1. Zn<sub>0.5625</sub>Cd<sub>0.25</sub>Mg<sub>0.1875</sub>Te/In<sub>0.5</sub>Al<sub>0.4375</sub>Ga<sub>0.0625</sub>As interface grown on GaSb(001): ML-HSE06 with spin–orbit coupling (remark: this method failed a lab check) ΔE<sub>v</sub> (Zn<sub>0.5625</sub>Cd<sub>0.25</sub>Mg<sub>0.1875</sub>Te relative to In<sub>0.5</sub>Al<sub>0.4375</sub>Ga<sub>0.0625</sub>As) -0.07 eV
2. BaN<sub>4</sub>Ge<sub>2</sub> (010) surface (space group #65): ML-r2SCAN meta-GGA γ<sub>surf</sub> 0.56 J/m²
3. AlW<sub>2</sub>Ti<sub>2</sub>C<sub>3</sub> (0001) surface (space group #166): ML-RPBE energy of hydrogen adsorption with the revised Perdew–Burke–Ernzerhof (RPBE) functional -0.84 eV
4. Ga<sub>2</sub>CdSe<sub>3</sub>S (space group #1): ML-HSE06 hybrid DFT high-frequency dielectric constant 6.01
5. Zn2Ge3O8 (space group C2/m), (110) surface, from the bulk band edges: ML-r2SCAN meta-GGA ionisation energy 7.85 eV
6. Ru (space group #194), Nb at infinite dilution: ML-r2SCAN meta-GGA ΔH<sub>sol</sub> (elemental solute reference) -0.55 eV
7. ZrIr<sub>2</sub>/AlAs(110) interface: ML-r2SCAN meta-GGA specific interfacial energy 0.83 J/m²
8. fcc Ta, Rh at infinite dilution: ML-r2SCAN meta-GGA ΔH<sub>sol</sub> (elemental solute reference) -1.49 eV
9. Cr<sub>4</sub>CdSe<sub>8</sub> (110) surface (space group #216): ML-r2SCAN meta-GGA work function φ 5.46 eV
10. Y3MnC4 (space group #71): ML-r2SCAN meta-GGA unscreened plasma frequency 2.35 eV
11. Mn (space group #229), Rh at infinite dilution: ML-r2SCAN meta-GGA ΔH<sub>sol</sub> (elemental solute reference) -0.89 eV
12. Li<sub>6</sub>Si<sub>3</sub>Ni<sub>3</sub>Ge<sub>2</sub>Pt<sub>4</sub> (001) surface (space group #99): ML-r2SCAN meta-GGA γ<sub>surf</sub> 0.64 J/m²
13. InGaAs (93.75% In)/CdS<sub>0.375</sub>Se<sub>0.0625</sub>Te<sub>0.5625</sub> interface grown on GaSb(001): ML-HSE06 with spin–orbit coupling (remark: this method failed a lab check) ΔE<sub>c</sub> (CdS<sub>0.375</sub>Se<sub>0.0625</sub>Te<sub>0.5625</sub> relative to In<sub>0.9375</sub>Ga<sub>0.0625</sub>As) 0.63 eV
14. beta-NaFeO2-type SnMgN<sub>2</sub>, Sb<sub>Sn</sub> center: ML-HSE06 hybrid DFT (remark: further charges may be stable) trap level E<sub>t</sub> − E<sub>v</sub> (0/1+) 2.26 eV
15. LiInSiSe4 (space group I-4), at 300 K: ML-r2SCAN+rVV10 monoisotopic lattice thermal conductivity 4.3 W/(m K)
16. Mg<sub>2</sub>BiAg<sub>3</sub>O<sub>6</sub> (space group #12), Eu<sub>Bi</sub> center: ML-r2SCAN with HSE06 band edges (remark: further charges may be stable) acceptor ionization energy (1-/0) 0.97 eV